Estimated by a model fitted to DFT

Formula	Space group	Case	Method	Remark	Result
monoclinic HfO2	P21/c	complex formed by a substitutional Si impurity at the Hf site and a substitutional Te impurity at the O site	estimated HSE06 hybrid DFT	-	binding energy (positive if they attract) (between neutral defects) 2.26 eV
θ-Al2O3	C2/m	interstitial Fe next to interstitial N	ML-estimated HSE06 hybrid DFT	shallow levels aren't counted	transition level above valence band (+1/0) 3.34 eV
bixbyite In2O3	-	complex formed by a substitutional Hf impurity at the In site and a substitutional P impurity at the In site	surrogate HSE06 hybrid DFT	shallow levels aren't counted	transition level above valence band (+3/+1) 2.24 eV
wurtzite AlN	P63mc	complex formed by the C interstitial and a N interstitial	surrogate HSE06 hybrid DFT	-	binding energy (positive if they attract) (C_i(0) + N_i(-1) → C_i–N_i(-1)) 2.03 eV
SiC	P63mc	V_{Si}-mediated O_{Si} diffusion, 4H, +2 charge state	ML-predicted r2SCAN meta-GGA	-	migration barrier 7.28 eV
ZnTe	F-43m	Bi migration by the interstitial mechanism, zinc-blende, charge +2	ML-estimated HSE06 hybrid DFT	-	migration barrier 1.27 eV
Si3N4	P63/m	interstitial Zn diffusion, β-phase, neutral	ML-HSE06 hybrid DFT	-	migration barrier 0.13 eV